Crystal, Space group, Method, Result
AlPtNb₆, Cmmm, ML-r2SCAN, bulk modulus of elasticity 191 GPa
FePt₅Al₂, Cmmm, ML-r2SCAN, elastic tensor component C11 327 GPa